Ti2N in P4/mmm, neutral N vacancy, N-rich by ML-r2SCAN => ΔE_f 4.26 eV
Ta6Re4Au in I4/mmm, neutral Re vacancy, Re-rich by ML-PBEsol => ΔE_f 2.95 eV
Ba2Pd in P6_3mc, #186, neutral Pd-site vacancy, Pd-rich by ML-r2SCAN => ΔE_f 1.24 eV
Ba3ZnN24 in P6_3/mmc, #194, neutral Zn-site vacancy, Zn-rich by ML-r2SCAN => ΔE_f 3.56 eV
MgRh2O4 in Pnma, #62, neutral O-site vacancy, O-rich by ML-r2SCAN => ΔE_f 3.04 eV
InPtGe in P2_13, #198, neutral Ge-site vacancy, Ge-rich by ML-r2SCAN => ΔE_f 1.33 eV
Ca3Ni4Cu4 in I-43m, #217, neutral Ca-site vacancy, Ca-rich by ML-r2SCAN => ΔE_f 2.39 eV
Ag4Mg8Al3CrTe16 in P-4m2, neutral Mg vacancy, Mg-rich by ML-r2SCAN => ΔE_f 3.24 eV
C10H14N2O2S in P-1, #2, neutral O-site vacancy, O-rich by ML-r2SCAN => ΔE_f 2.24 eV
KNbSb2N4 in I-42d, #122, neutral N-site vacancy, N-rich by ML-r2SCAN => ΔE_f 1.57 eV
K2PdS2 in Cmc2_1, #36, neutral S-site vacancy, S-rich by ML-r2SCAN => ΔE_f 2.69 eV
double perovskite Sr2AlNbO6, neutral O-site vacancy, O-rich by ML-r2SCAN => ΔE_f 6.70 eV